Machine-learning estimates, not calculations

ML-estimated HSE06 predicts that the Fe_i-Li_i complex in 4H-SiC (remark: shallow levels aren't counted) has a depth of the +1/-1 level below the CBM of 0.19 eV.

ML-predicted HSE06 gives the In-on-Al substitution and one Ge atom in place of a host Al atom side by side in wurtzite AlN (remark: shallow levels aren't counted) a +1/-1 thermodynamic level below the CBM of 0.92 eV.

ML-predicted HSE06 gives Fe on Hf's site next to a vacancy of Hf in monoclinic HfO2 (remark: shallow levels aren't counted) a charge transition level (-2/-3) below the conduction band minimum of 3.44 eV.